{"formula": "AgAl5O8", "sg": "No. 5", "xc": "ML-r²SCAN", "bulk modulus K [GPa]": 184}